# Machine-learning estimates for known or invented materials (not first-principles results)

SrRhCuSb2 (space group I-4m2) by ML-DFT-r2SCAN => bulk modulus B0 75 GPa
hexagonal YMo2TlC2 (space group P6_3/mmc) by ML-DFT-r2SCAN => bulk modulus B0 162 GPa
Hf3Co2Ru (space group P4/mmm) by ML-DFT-r2SCAN => bulk modulus B0 170 GPa
orthorhombic CuNbS3 (space group Cmcm) by ML-r2SCAN+rVV10 => bulk modulus B0 103 GPa
orthorhombic CdZrSnS4 (space group Cmmm) by ML-r2SCAN+D4 => bulk modulus B0 61 GPa
triclinic La8Sn3S13 (space group P-1) by ML-r2SCAN+rVV10 => bulk modulus B0 50.8 GPa
monoclinic Ba8Zn2In3 (space group P2/m) by ML-DFT-r2SCAN => bulk modulus B0 15.9 GPa
Fe8O9(OH)6 (space group C2/m) by ML-r2SCAN+U => bulk modulus B0 107 GPa
rhombohedral Fe3TiN4 (space group R-3m) by ML-DFT-r2SCAN => bulk modulus B0 231 GPa
cubic Sr3SnO4 (space group I-43m) by ML-DFT-r2SCAN => bulk modulus B0 80 GPa
Fe15Au4 (space group I-43d) by ML-DFT-r2SCAN => bulk modulus B0 164 GPa
CaMg2Cu9 (space group P63/mmc) by ML-DFT-r2SCAN => bulk modulus B0 103 GPa
rhombohedral Ca2Sn3GeAs4 (space group R-3m) by ML-DFT-r2SCAN => bulk modulus B0 53 GPa
monoclinic Ti4Al6V8Sn9 (space group C2/m) by ML-DFT-r2SCAN => bulk modulus B0 107 GPa
rhombohedral NaCa3Zr4As8 (space group R-3m) by ML-DFT-r2SCAN => bulk modulus B0 72 GPa
orthorhombic Ba2Ga3As (space group Imm2) by ML-r2SCAN+rVV10 => bulk modulus B0 46.8 GPa
monoclinic Sc2Ti3N6 (space group C2/m) by ML-DFT-r2SCAN => bulk modulus B0 214 GPa
orthorhombic Ti3GeC (space group Cmcm) by ML-DFT-r2SCAN => bulk modulus B0 166 GPa
rhombohedral InSn3S4 (space group R-3m) by ML-r2SCAN+rVV10 => bulk modulus B0 56 GPa
monoclinic Sr5Ta6O20 (space group Cm) by ML-r2SCAN+U => bulk modulus B0 144 GPa
MgZrV6O14 (space group I4/mmm) by ML-r2SCAN+U => bulk modulus B0 174 GPa
BaSc2OsGe (space group P4/nmm) by ML-DFT-r2SCAN => bulk modulus B0 52 GPa
orthorhombic CuCoGeS4 (space group Imma) by ML-r2SCAN+D4 => bulk modulus B0 108 GPa
monoclinic Zr4Te2S (space group C2/m) by ML-r2SCAN+rVV10 => bulk modulus B0 96 GPa